La2CoCrO6 [R-3], at 300 K / ML-r2SCAN+U / isotope-pure lattice thermal conductivity (LTC) 3.8 W/m-K
BaMg3TiN4 [Cm] / ML-r2SCAN / direction-averaged phonon thermal conductivity of the isotopically pure crystal at room temperature from the Boltzmann transport equation with r2SCAN 8.7 W/m-K
Ca3Pb2O7 [Cmc21] / ML-r2SCAN / direction-averaged phonon thermal conductivity of the isotopically pure crystal at room temperature from the Boltzmann transport equation with r2SCAN 3.3 W/m-K
GaCr3S5 [P1] / ML-r2SCAN+rVV10 / direction-averaged phonon thermal conductivity of the isotopically pure crystal at room temperature from the Boltzmann transport equation with r2SCAN 3.17 W/m-K
AgAl3As2Se2 [P-4m2], 300 K / ML-r2SCAN+rVV10 / isotope-pure lattice thermal conductivity (LTC) 2.54 W/m-K
TlMgSbS3 [P21/m], temperature: 300 / ML-r2SCAN / direction-averaged phonon thermal conductivity of the isotopically pure crystal at room temperature from the Boltzmann transport equation with r2SCAN 0.81 W/m-K
AgYTe2 [P-421m], at 300 K / ML-r2SCAN+rVV10 / isotope-pure lattice thermal conductivity (LTC) 1.19 W/m-K
Ba2Mg(CO3)3 [P31c], 300 K / ML-r2SCAN / isotope-pure lattice thermal conductivity (LTC) 1.52 W/m-K
Rb2GeP2 [Ibam], 300 K / ML-r2SCAN+rVV10 / isotope-pure lattice thermal conductivity (LTC) 1.64 W/m-K
Y3AlW3N10 [R3c], temperature: 300 / ML-r2SCAN / direction-averaged phonon thermal conductivity of the isotopically pure crystal at room temperature from the Boltzmann transport equation with r2SCAN 4.2 W/m-K
Ag2MgSnTe4 [I-4], at 300 K / ML-r2SCAN / isotope-pure lattice thermal conductivity (LTC) 1.19 W/m-K
LaBiW9Se6S14 [Pbam], 300 K / ML-r2SCAN+rVV10 / isotope-pure lattice thermal conductivity (LTC) 5.5 W/m-K
CsLiLa2S4 [Cmcm], temperature: 300 / ML-r2SCAN+rVV10 / direction-averaged phonon thermal conductivity of the isotopically pure crystal at room temperature from the Boltzmann transport equation with r2SCAN 2.39 W/m-K
AlZr2F11 [Ibam], at 300 K / ML-r2SCAN / isotope-pure lattice thermal conductivity (LTC) 2.01 W/m-K
Ba8Te4SeS3 [P-421m], 300 K / ML-r2SCAN+rVV10 / isotope-pure lattice thermal conductivity (LTC) 2.68 W/m-K
MnZr4(AsO4)6 [R-3], 300 K / ML-r2SCAN+U / isotope-pure lattice thermal conductivity (LTC) 1.23 W/m-K